Predictions of a model fitted to DFT:

Q: What does ML-r2SCAN+rVV10 give for ML PdSe2 in contact with Ga(010)?
A: The unrelaxed interfacial cleavage energy is 2.4 J/m².

Task: estimate the ML-r2SCAN+rVV10 result for ML PbI2 in contact with TaN(100).
Answer: unrelaxed interfacial cleavage energy 1.7 J/m²

Task: estimate the ML-r2SCAN+rVV10 result for ML ZrS2 in contact with RuAl(110).
Answer: unrelaxed interfacial cleavage energy 2.0 J/m²

Q: What does ML-r2SCAN+rVV10 give for ML Bi2Te3 in contact with Sc(0001)?
A: The unrelaxed interfacial cleavage energy is 3.7 J/m².

Q: What does ML-r2SCAN+rVV10 give for ML PbI2 in contact with Pt3Sn(111)?
A: The unrelaxed interfacial cleavage energy is 0.3 J/m².

Task: estimate the ML-r2SCAN+rVV10 result for ML PtS2 in contact with ZrSiS.
Answer: unrelaxed interfacial cleavage energy 0.3 J/m²

Q: What does ML-r2SCAN+rVV10 give for ML SnS2 in contact with 1T-TaS2?
A: The unrelaxed interfacial cleavage energy is 0.2 J/m².

Q: What does ML-r2SCAN+rVV10 give for ML MoSi2N4 in contact with Cr(110)?
A: The unrelaxed interfacial cleavage energy is 1.0 J/m².